Estimates from a network trained on simulations for possibly hypothetical materials

crystal; space group; case; theory; remark; result
(10-17)-oriented CaB surface; R-3m; -; ML-PBEsol; -; surface energy 0.82 J/m2
76.1SnO2-8.7Ta2O5-10.9SiO2-4.3HfO2 glass (mol%); -; -; ML-r²SCAN; a learned potential made the glass; static dielectric constant 14.2
Sr2Rh2Ir; Fmm2; -; ML-r²SCAN; -; plasma frequency 3.68 eV
LaPd4GaAl2; R-3m; (10-14) surface; ML-r²SCAN; -; work function 3.87 eV
KAc3GeTe3; P2_1/m; at 300 K; ML-r²SCAN+rVV10; -; isotopically pure lattice thermal conductivity 3.01 W/(m K)
interface of AlAs1−xPx (x = 0.375) with Ge, pseudomorphic on AlAs0.9375P0.0625(001); -; -; ML-HSE06 with spin–orbit coupling; this method failed a lab check; electron barrier from the first layer into the second 0.17 eV
RuSb on GaP(001); -; -; ML-r²SCAN with HSE06 band edges; this method failed a lab check; electron barrier 1.35 eV
YS on GaN(0001); -; -; ML-r²SCAN with HSE06 band edges; this method failed a lab check; electron barrier 0.90 eV
high-BaSi2O5; -; Fe_Si center; ML-r²SCAN with HSE06 band edges; further charges may be stable; transition level above valence band (0/-1) 2.64 eV
BaGe4O9; P321; at 300 K; ML-r²SCAN; -; isotopically pure lattice thermal conductivity 3.4 W/(m K)
NiGa4; I4/mmm; -; ML-r²SCAN; -; phonon-limited resistivity at 300 K 14.1 μΩ cm
Ge22Sb17S45Se16 glass; -; -; an ML model of a learned potential; -; density 3.68 g/cm³